Values estimated by a neural network for materials that may not exist (not simulated directly).

glassy Se₄₇Ge₃₁As₂₂ / ML-r2SCAN+rVV10 (remark: a learned potential made the glass) / Young's modulus (Y) 24 GPa
glassy Se₆₄Sb₂₂Te₁₄ / ML-r2SCAN+rVV10 (remark: a learned potential made the glass) / Young's modulus (Y) 18 GPa
glassy HfO₂-TiO₂-B₂O₃ (24.6 mol% TiO₂ and 2.6 mol% B₂O₃, balance HfO₂) / ML-r2SCAN+rVV10 (remark: a learned potential made the glass) / Young's modulus (Y) 141 GPa
glassy La₂O₃-SiO₂-ZrO₂-SrO (24.1 mol% SiO₂, 24.1 mol% ZrO₂ and 9.9 mol% SrO, balance La₂O₃) / ML-r2SCAN+rVV10 (remark: a learned potential made the glass) / Young's modulus (Y) 83 GPa
melt-quenched amorphous Al₆₆Zr₃₄ / ML-r2SCAN meta-GGA (remark: a learned potential made the glass; the modulus is about 15% above a fully relaxed glass's) / Young's modulus (Y) 120 GPa
glassy MgO-In₂O₃-ZnO-Ga₂O₃ (19.3 mol% ZnO, 13.3 mol% In₂O₃ and 7.2 mol% Ga₂O₃, balance MgO) / ML-r2SCAN+rVV10 (remark: a learned potential made the glass) / Young's modulus (Y) 114 GPa
glassy NaO₀.₂₁N₀.₁₉ / ML-r2SCAN+rVV10 (remark: a learned potential made the glass) / Young's modulus (Y) 27 GPa
glassy Hf₀.₅₁Al₀.₄₉O₀.₉₇N₀.₅₂ / ML-r2SCAN+rVV10 (remark: a learned potential made the glass) / Young's modulus (Y) 168 GPa
glassy S₆₅Sb₁₉Ge₁₆ / ML-r2SCAN+rVV10 (remark: a learned potential made the glass) / Young's modulus (Y) 17 GPa
glassy Se₈₉Al₁₁ / ML-r2SCAN+rVV10 (remark: a learned potential made the glass) / Young's modulus (Y) 14 GPa
melt-quenched amorphous Co₅₁Fe₂₇B₂₂ / ML-r2SCAN meta-GGA (remark: a learned potential made the glass; the modulus is about 15% above a fully relaxed glass's) / Young's modulus (Y) 183 GPa
glassy Se₄₇As₄₁P₁₂ / ML-r2SCAN+rVV10 (remark: a learned potential made the glass) / Young's modulus (Y) 17 GPa
amorphous Zn60Hf15Sn15In10 oxide / ML-r2SCAN+rVV10 (remark: a learned potential made the glass) / Young's modulus (Y) 111 GPa
glassy Se₅₃In₂₈Sb₁₉ / ML-r2SCAN+rVV10 (remark: a learned potential made the glass) / Young's modulus (Y) 29 GPa
melt-quenched amorphous Co₅₄Ge₁₉Zr₁₅B₁₂ / ML-r2SCAN meta-GGA (remark: a learned potential made the glass; the modulus is about 15% above a fully relaxed glass's) / Young's modulus (Y) 145 GPa
glassy Ti₀.₈₃Ge₀.₁₄Si₀.₀₃O₂ / ML-r2SCAN+rVV10 (remark: a learned potential made the glass) / Young's modulus (Y) 110 GPa
melt-quenched amorphous Co₄₈Fe₄₀B₆Zr₆ / ML-r2SCAN meta-GGA (remark: a learned potential made the glass; the modulus is about 15% above a fully relaxed glass's) / Young's modulus (Y) 150 GPa
glassy Zn₅₂H₃₅N₁₃ (1.900 g/cc) / ML-r2SCAN+rVV10 (remark: a learned potential made the glass) / Young's modulus (Y) 68 GPa
amorphous Sn68Al16Zn12In4 oxide / ML-r2SCAN+rVV10 (remark: a learned potential made the glass) / Young's modulus (Y) 131 GPa
glassy Hf₀.₈₂Si₀.₁₈O₁.₄₅N₀.₃₆ / ML-r2SCAN+rVV10 (remark: a learned potential made the glass) / Young's modulus (Y) 145 GPa
glassy SnO₂-TiO₂-Ga₂O₃-In₂O₃ (20 mol% TiO₂, 9.4 mol% Ga₂O₃ and 1.7 mol% In₂O₃, balance SnO₂) / ML-r2SCAN+rVV10 (remark: a learned potential made the glass) / Young's modulus (Y) 128 GPa
glassy Hf₀.₅₂Y₀.₄₈O₁.₃₅N₀.₂₈ / ML-r2SCAN+rVV10 (remark: a learned potential made the glass) / Young's modulus (Y) 130 GPa
glassy ZrO₂-Bi₂O₃-Al₂O₃ (21.1 mol% Bi₂O₃ and 19.7 mol% Al₂O₃, balance ZrO₂) / ML-r2SCAN+rVV10 (remark: a learned potential made the glass) / Young's modulus (Y) 98 GPa
amorphous Hf27Si26Zr26Bi21 oxide / ML-r2SCAN+rVV10 (remark: a learned potential made the glass) / Young's modulus (Y) 92 GPa
glassy Al₂O₃-HfO₂-ZrO₂ (37.9 mol% Al₂O₃ and 20.7 mol% ZrO₂, balance HfO₂) / ML-r2SCAN+rVV10 (remark: a learned potential made the glass) / Young's modulus (Y) 152 GPa
glassy In₀.₆₄Zn₀.₃₆O₁.₃₂ / ML-r2SCAN+rVV10 (remark: a learned potential made the glass) / Young's modulus (Y) 104 GPa
glassy Ta₂O₅-Y₂O₃-Al₂O₃ (31 mol% Y₂O₃ and 9 mol% Al₂O₃, balance Ta₂O₅) / ML-r2SCAN+rVV10 (remark: a learned potential made the glass) / Young's modulus (Y) 102 GPa
melt-quenched amorphous Zr₈₈Al₁₂ / ML-r2SCAN meta-GGA (remark: a learned potential made the glass; the modulus is about 15% above a fully relaxed glass's) / Young's modulus (Y) 74 GPa
amorphous Ag51Ca25Al24 oxide / ML-r2SCAN+rVV10 (remark: a learned potential made the glass) / Young's modulus (Y) 74 GPa
glassy Ge₃₄Se₃₀Te₂₀S₁₆ / ML-r2SCAN+rVV10 (remark: a learned potential made the glass) / Young's modulus (Y) 19 GPa
amorphous Al40N37H23 at 2.530 g/cm³ / ML-r2SCAN+rVV10 (remark: a learned potential made the glass) / Young's modulus (Y) 236 GPa
glassy Sb₄₃Te₃₉As₁₁Hf₇ / ML-r2SCAN+rVV10 (remark: a learned potential made the glass) / Young's modulus (Y) 26 GPa